Learned estimates of DFT results for real and hypothetical materials:

ML-r2SCAN with HSE06 band edges gives Al on Zr's site in HfZrO4 (P21) (in the growth that favours it most) (remark: further charges may be stable) a formation energy with Fermi level in mid gap of 1.02 eV. ML-r2SCAN with HSE06 band edges gives Mn on Sb's site in TbPtSb (F-43m) (in the growth that favours it most) (remark: further charges may be stable) a formation energy with Fermi level in mid gap of 1.23 eV. ML-r2SCAN with HSE06 band edges predicts that a Nb_Zr center in ScZr3N5 (Cm) (optimal growth conditions for forming the defect) (remark: further charges may be stable) has a formation energy with Fermi level in mid gap of -0.12 eV. ML-r2SCAN+rVV10 with HSE06 band edges predicts that a Va_Te center in CdInSbTe (R3m) (optimal growth conditions for forming the defect) (remark: further charges may be stable) has a formation energy with Fermi level in mid gap of 1.52 eV.